Estimates, from a fitted model

Lab notebook, p. 12: Ti<sub>0.8</sub>Gd<sub>0.2</sub>, ML-estimated elastic constant C44 = 33.2 GPa
Lab notebook, p. 12: Pt<sub>2</sub>GaMn, ML-estimated elastic constant C44 = 75 GPa